Formula, Method, Interface dipole [eV]
Fm-3m RbI(100) on Fm-3m YN(100), ML-r2SCAN+rVV10, -0.57
TaTe4(100)/Ga2AsP(001) [zincblende (100)], ML-r2SCAN+rVV10, 0.10
Hf3Te2(001)/AlInN2(100) [wurtzite (11-20)], ML-r2SCAN+rVV10, -0.61
Imma SiB3(010) on F-43m GaP(100), ML-r2SCAN+rVV10, -0.71
CaHCl(001)/SrZn2As2(0001), ML-r2SCAN+rVV10, -0.49
AlInN2(100) [wurtzite (11-20)]/IrF3(0001), ML-r2SCAN+rVV10, -1.70
LiGa(110)/SiO2(001) (P41212), ML-r2SCAN+rVV10, -2.23
"hexagonal C(0001)/FeAs2(010), coincidence cell 2", ML-r2SCAN+rVV10, -0.55
"MgF2(100)/NaTmS2(10-14), coincidence cell 3", ML-r2SCAN+rVV10, 0.57
F-43m ZnTe(100) on I4mm Pb2ZrTiO6(110) [perovskite (100)], ML-r2SCAN+rVV10, 0.85
NdRhO3(100)/InP(110), ML-r2SCAN+rVV10, -0.33
Pm-3m K3OI(100) on P42/ncm AuBr(001), ML-r2SCAN+rVV10, -1.72
Cu3TaS4(110)/Ba2ZnAs2(010), ML-r2SCAN+rVV10, 1.26
SrS2(112)/SrO(100), ML-r2SCAN+rVV10, 1.23
P-3c1 Mg4Ta2O9(0001) on F-43m AlP(110), ML-r2SCAN+rVV10, -1.39
AgCl(100)/RbHoSe2(10-14), ML-r2SCAN+rVV10, 0.84
Bi2O3(010)/Ba2ZrS4(001), ML-r2SCAN+rVV10, 0.16
NdN(100)/monoclinic BiVO4(010), ML-r2SCAN+rVV10, -1.92
Ti(10-11)/Ta2O5(100), ML-r2SCAN+rVV10, -0.72
"Ba2TiO4(001)/Si3Ge(112) [diamond structure (110)], coincidence cell 3", ML-r2SCAN+rVV10, -3.28
I4/mmm Rb2HgO2(001) on P-3m1 Hf2N2S(01-11), ML-r2SCAN+rVV10, -2.36
"LiZnP(110)/SiS2(010), coincidence cell 4", ML-r2SCAN+rVV10, 0.50
NaYS2(10-14)/Ge2Sb2Te5(0001), ML-r2SCAN+rVV10, -0.05
Ta(110)/PtS(101), ML-r2SCAN+rVV10, -0.28
InTe(100)/SrMg2As2(10-11), ML-r2SCAN+rVV10, 0.89
tetragonal PbTiO3(100)/hexagonal GaN(11-20), ML-r2SCAN+rVV10, -0.52
Pb2O3(100)/rhombohedral LaAlO3(11-20), ML-r2SCAN+rVV10, -0.48
"TaIr3(110)/GaAs(111)A, coincidence cell 3", ML-r2SCAN+rVV10, 0.08
"Ti2C(111)/NaCl(100), coincidence cell 3", ML-r2SCAN+rVV10, 2.72
"Gd3Ga5O12(110)/MoSe2(0001), coincidence cell 2", ML-r2SCAN+rVV10, 0.12
"Ia-3 Gd2O3(110) on R-3m Bi4Te3(10-11), fit 2", ML-r2SCAN+rVV10, -1.43
Nb2B3(010)/trigonal SiO2(10-10), ML-r2SCAN+rVV10, -1.83